formula & symmetry & functional & remark & result \\
\hline
NaErS2(10-14)/SnTe(110) interface & - & ML-r2SCAN+rVV10 & this method failed a lab check & separation work 0.41 J/m2 \\
Au2Pd4La3Ba3 & R-3m & ML-r2SCAN meta-GGA & - & ρ(300 K) 49 μΩ-cm \\